Values estimated by a neural network for known or invented materials (not first-principles results)

ML-DFT-r2SCAN predicts that largely disordered AlY on amorphous Al2O3 with 7 O/nm² between them (remark: a learned potential made the glass) has a unrelaxed work of separation of 2.80 J/m².
ML-r2SCAN+U and HSE06 predicts that tetragonal Sc2Cu2CaO6 [I4/mmm, #139] has an electronic permittivity of 4.62.
ML-r2SCAN+rVV10 gives an AlInN2(110) [wurtzite (10-10)]/YNiBi(100) junction (remark: this method failed a lab check) a work of separation of 1.99 J/m².
ML-HSE06+SOC gives the ZnS1−xTex (x = 0.4375)/GaAs1−xPx (x = 0.0625) interface on a (001) GaAs substrate (remark: this method failed a lab check) a hole barrier from the first layer into the second of -0.43 eV.
ML-DFT-HSE06 predicts that orthorhombic ordered Ba0.5Ca0.5O2 [Pca2_1, #29] has an estimated band gap of 4.76 eV.
ML-r2SCAN+rVV10 predicts that Na2USn2S6 [P-3c1] has a formation energy of -1.08 eV/atom.
an ML model of an optimally tuned hybrid with spin-orbit coupling gives triclinic Ag5As2P3Pt5S10 [P-1, #2] an estimated band gap of 1.47 eV.
ML-DFT-r2SCAN predicts that orthorhombic Cu28Al27Pa3 [Pnnm, #58] has a bulk modulus of 129 GPa.